Surrogate-model predictions

ML-r2SCAN+rVV10 gives a Fddd TiGe₂(010)/C2/m TaAs₂(101̄) stack an interfacial work of separation of 1.73 J/m².